Estimated by a model fitted to DFT

When monoclinic Ta2Se3 (10-1) covered by face-centered cubic Au (100) is calculated with ML-estimated r2SCAN+rVV10, the ideal work of separation (W_sep) is 0.93 J m⁻². When tetragonal SrCu2O2 (100) covered by tetragonal Hf3Te2 (001) is calculated with ML-estimated r2SCAN+rVV10 (remark: this method failed a lab check: work of separation), the ideal work of separation (W_sep) is 0.56 J m⁻². When cubic LaP (100) covered by L12 ScRh3 (100) is calculated with ML-estimated r2SCAN+rVV10 (remark: this method failed a lab check: work of separation), the ideal work of separation (W_sep) is 3.02 J m⁻². We ran ML-estimated r2SCAN+rVV10 on CuZn (110) in contact with TaB (111) (CrB structure) (remark: this method has passed no lab check, and failed one on pairs that react) and found that its separation work is 3.3 J m⁻².